Estimates, from a fitted model

# ML-estimated highest phonon frequency [THz]; ML-estimated θ_D [K]; ML-estimated Young's modulus [gigapascals]
GaSb₀.₁P₀.₉ | 11.3 413 127
CsMn(SO₄)₂ | 38.2 282 42.4
Cs₂TlAu₃ | 3.89 109 27.3
KH₄CN₃ | 114 364 31.6
Sr₂TaO₄ | 19.3 413 171
Ge₀.₈₅Sn₀.₁₅ | 8.58 321 99
Cmc2₁ WBi₂ | 5.20 166 81
Cmcm Li₆CuN₂Cl₂ | 24.1 456 74
Li₃Nd₂Al₃Te₉ | 10.3 196 45.7
BrH4NO4 | 106 230 16.4
CeGaO₃ | 19.6 484 209
Sr₂NiSO₆ | 31.6 406 112
H3SeCl | 79.4 165 10.4
InAlS₃ | 14.6 265 49.9
Ce2S0.2Se0.8O2 | 12.4 313 120
Tb3GdO6 | 18.2 383 166